# Learned estimates of DFT results for materials that may not exist

When the (101̄) monoclinic Ca₂GeS₄ surface in P2₁/m, #11 is calculated with ML-r2SCAN, the valence band maximum below the vacuum level is 5.0 eV.
We ran ML-r²SCAN+rVV10 on the (101) monoclinic SnNa₄GeBr₂Cl₆ surface in Pm, #6 and found that its valence band maximum below the vacuum level is 6.0 eV.